Surrogate-model predictions

Task: estimate the ML-HSE06 result for the nearest-neighbour pair of a single Te atom replacing O and the H interstitial in monoclinic HfO2.
Answer: fixed-charge binding energy for Te_O(0) + H_i(-1) → Te_O–H_i(-1) 0.54 eV